Output of a DFT surrogate for known or invented materials (not first-principles results).

In0.82Zn0.1Nb0.08O1.53 glass by ML-r2SCAN+rVV10 (remark: a learned potential made the glass) => Young's modulus 105 GPa
amorphous Co44Ca40P16 by ML-r2SCAN (remark: a learned potential made the glass; the modulus is about 15% above a fully relaxed glass's) => Young's modulus 51.7 GPa
B0.57Hf0.39Nb0.04O1.735 glass by ML-r2SCAN+rVV10 (remark: a learned potential made the glass) => Young's modulus 81 GPa
amorphous Si49N40Y11 oxynitride with 24% N by ML-r2SCAN+rVV10 (remark: a learned potential made the glass) => Young's modulus 110 GPa
Bi0.41Si0.45As0.14 glass by ML-r2SCAN+rVV10 (remark: a learned potential made the glass) => Young's modulus 41.9 GPa
amorphous Hf39Y27Zr20Ca14 oxynitride with 25% N by ML-r2SCAN+rVV10 (remark: a learned potential made the glass) => Young's modulus 124 GPa
Zr0.45Ge0.33Bi0.22O1.89 glass by ML-r2SCAN+rVV10 (remark: a learned potential made the glass) => Young's modulus 85 GPa
silicon yttrium oxynitride glass (Y/(Si+Y) = 0.07, N/(N+O) = 0.48) by ML-r2SCAN+rVV10 (remark: a learned potential made the glass) => Young's modulus 152 GPa
amorphous Ti44Nb30Zr26 oxide by ML-r2SCAN+rVV10 (remark: a learned potential made the glass) => Young's modulus 110 GPa
hafnium zirconium oxynitride glass (Zr/(Hf+Zr) = 0.46, N/(N+O) = 0.13) by ML-r2SCAN+rVV10 (remark: a learned potential made the glass) => Young's modulus 150 GPa
amorphous La57Ta38Co5 oxide by ML-r2SCAN+rVV10 (remark: a learned potential made the glass) => Young's modulus 85 GPa
In0.07Si0.1As0.04S0.79 glass by ML-r2SCAN+rVV10 (remark: a learned potential made the glass) => Young's modulus 13.6 GPa